Output of a DFT surrogate for known or invented materials (not first-principles results).

According to ML-r2SCAN+rVV10 with HSE06 band edges, Fm-3m Th(110) on R3c LiTaO3(11-20) (remark: this method failed a lab check) has a Schottky barrier height for electrons of 0.60 eV.
At the ML-r2SCAN+U level, ZnCo3Fe7GeO16 [P1, #1] shows a hole effective mass of 7.3 m0.
According to ML-r2SCAN+rVV10 with HSE06 band edges, the Ta(110)/1L-WSSe (Se side down) junction (remark: this method failed a lab check) has a Schottky barrier height for electrons of 0.94 eV.
According to ML-r2SCAN, Li in dilute solid solution in Ir [Fm-3m, #225] has an enthalpy of dissolution of the solute from its elemental form of -0.21 eV.
According to ML-r2SCAN, the (213) surface of AgAlTe2 [I-42d] has a surface energy per unit area of 0.38 J m⁻².
At the ML model of the study of a defect (r2SCAN, against HSE06's band edges, with one trapped carrier's self-interaction removed) level, Li replacing Sr in SrO3 [Aea2, #41] (remark: further charges may be stable) shows a defect formation energy (DFE) with EF at the center of the band gap, under defect-favoring growth conditions of -0.21 eV.
At the ML-r2SCAN level, the (110) face of Ti4GaSi [P4/mmm, #123] shows a work function of 3.97 eV.
According to ML-r2SCAN, FrNa2TaSe4 [P-1, #2] has a r2SCAN-calculated ε_inf of 4.02.
At the ML-r2SCAN+rVV10 level, Ca3Sm4Cu5Pt3 [P-62m, #189] shows a shear modulus of 23.6 GPa.
According to ML-r2SCAN, SrCa3Bi2Rh [P4bm, #100] has a formation energy per atom of -0.82 eV/atom.
According to ML-HSE06, KCrSeS [R3m] has an estimated Eg of 2.13 eV.
According to ML-r2SCAN, the (601) face of Y3TaTiAlPd3 [C2/m, #12] has a work function of 3.57 eV.